AgRhO2 (R-3m), Ag vacancy, in the growth that favours it most by ML-r2SCAN with HSE06 band edges (remark: further charges may be stable) → formation energy with the Fermi level at midgap 0.5 eV
Si0.625Ge0.375/In0.4375Al0.5625As0.1875P0.8125 on Si0.34375Ge0.625Sn0.03125(001) by ML-HSE06 with spin–orbit coupling (remark: this method failed a lab check) → CBO (In₀.₄₃₇₅Al₀.₅₆₂₅As₀.₁₈₇₅P₀.₈₁₂₅ relative to Si₀.₆₂₅Ge₀.₃₇₅) 0.4 eV
Ag₃RuS₈ (No. 10) by ML-r2SCAN → bulk resistivity at room temperature 74 μΩ-cm
H-terminated diamond(111) with a PdSi overlayer by ML-r2SCAN with HSE06 band edges (remark: this method failed a lab check) → φBn 4.7 eV
TaS₂(0001) on CaTe(100) by ML-r2SCAN+rVV10 with HSE06 band edges (remark: this method failed a lab check) → φBn 2.2 eV
Tl3UF8 (I4/mmm) by ML-r2SCAN+U → bulk modulus B 34 GPa
Pb(001) on rutile-structured ZnF₂(110) by ML-r2SCAN+rVV10 with HSE06 band edges → φBn 0.7 eV
C₁₆H₃₈N₄O₄ (001) surface (No. 2) by ML-r2SCAN+rVV10 → surface energy 0.2 J m-2
Cr(110) on scheelite-structured CaMoO₄(112) by ML-r2SCAN+rVV10 with HSE06 band edges → φBn 0.6 eV
Rb2La2NpTe6 (C2/m) by ML-r2SCAN+rVV10 → electron effective mass 9 m_0
Pt2Bi3Sb (P21) by ML-r2SCAN+rVV10 → bulk modulus B 104 GPa
fcc Cu, Ir as a dilute alloying solute by ML-r2SCAN → solution energy relative to the elemental solute 0.3 eV